Learned estimates of DFT results for materials that may not exist (not calculations)

Calculations on amorphous As23S77 with ML-r2SCAN+D3 (remark: a learned potential made the glass) yield a per-atom formation energy of 0.01 eV per atom.

Calculations on La0.38Si0.35Y0.18Al0.09O1.68 glass with ML-DFT-r2SCAN (remark: a learned potential made the glass) yield a per-atom formation energy of -3.45 eV per atom.

Calculations on gallium yttrium aluminum oxynitride glass (Y/(Ga+Y+Al) = 0.22, Al/(Ga+Y+Al) = 0.11, N/(N+O) = 0.32) with ML-DFT-r2SCAN (remark: a learned potential made the glass) yield a per-atom formation energy of -2.08 eV per atom.

Calculations on La0.43Al0.43Si0.14O1.57 glass with ML-DFT-r2SCAN (remark: a learned potential made the glass) yield a per-atom formation energy of -3.38 eV per atom.

Calculations on Al0.47Mg0.32La0.16Si0.05O1.37 glass with ML-DFT-r2SCAN (remark: a learned potential made the glass) yield a per-atom formation energy of -3.15 eV per atom.

Calculations on S0.85Ga0.08Ge0.07 glass with ML-r2SCAN+D3 (remark: a learned potential made the glass) yield a per-atom formation energy of -0.11 eV per atom.

With ML-DFT-r2SCAN, we obtain for Sc0.43Si0.33Sr0.24O1.55 glass (remark: a learned potential made the glass) a per-atom formation energy of -3.37 eV per atom.

Calculations on amorphous Sr28As27Ti23Al22 oxide with ML-DFT-r2SCAN (remark: a learned potential made the glass) yield a per-atom formation energy of -2.88 eV per atom.

With ML-r2SCAN+D3, we obtain for Te0.47Ga0.28Ge0.2As0.05 glass (remark: a learned potential made the glass) a per-atom formation energy of -0.16 eV per atom.

Calculations on Sc0.52Si0.3Y0.18O1.65 glass with ML-DFT-r2SCAN (remark: a learned potential made the glass) yield a per-atom formation energy of -3.45 eV per atom.

With ML-DFT-r2SCAN, we obtain for Si0.62Mg0.25Sc0.13O1.69 glass (remark: a learned potential made the glass) a per-atom formation energy of -3.01 eV per atom.

With ML-DFT-r2SCAN, we obtain for Ta0.48Si0.46Sr0.06O2.18 glass (remark: a learned potential made the glass) a per-atom formation energy of -2.98 eV per atom.

Calculations on amorphous Al43Sc38Ba19 oxide with ML-DFT-r2SCAN (remark: a learned potential made the glass) yield a per-atom formation energy of -3.34 eV per atom.

With ML-r2SCAN+D3, we obtain for As0.54S0.24Ta0.22 glass (remark: a learned potential made the glass) a per-atom formation energy of -0.57 eV per atom.

With ML-DFT-r2SCAN, we obtain for amorphous As76Al16Y8 oxynitride with 33% N (remark: a learned potential made the glass) a per-atom formation energy of -1.65 eV per atom.

Calculations on As0.68S0.32 glass with ML-r2SCAN+D3 (remark: a learned potential made the glass) yield a per-atom formation energy of 0.04 eV per atom.